Estimates, from a fitted model

# ML-estimated work function [eV]; ML-estimated bulk modulus B [GPa]; ML-estimated Debye temperature θ_D [K]; ML-estimated formation enthalpy [eV/atom]
PbNb2S6 | 5.0 50 230 -0.88
CeIr6 | 4.2 246 270 -0.29
Cd0.99Cu0.01S | 4.8 61 220 -0.77
Pd0.9Zn0.1CoO2 | 5.1 218 470 -1.08
Li3GdCl6 (space group P21/c) | 4.5 30.1 270 -2.31
La0.7Ca0.3Pt6 | 4.7 192 260 -0.48
La0.7Er0.3B6.09 (space group Pm-3m) | 2.9 174 710 -0.51
Tc0.94H0.06 (space group P63/mmc) | 4.8 291 430 -0.02